* triclinic Sn₃Ga₄O₁₂ (P1, triclinic): ML-r²SCAN vibrational contribution to the free energy at 298 K 47 meV per atom
* acanthite Ag₂S: ML-r²SCAN vibrational contribution to the free energy at 298 K -58 meV per atom
* La2Te3 (P-31c): ML-r2SCAN+rVV10 vibrational contribution to the free energy at 298 K -68 meV per atom
* orthorhombic Bi₂Fe₂Dy₂O₉ (Pbam, orthorhombic): ML-r2SCAN+U vibrational contribution to the free energy at 298 K 22 meV per atom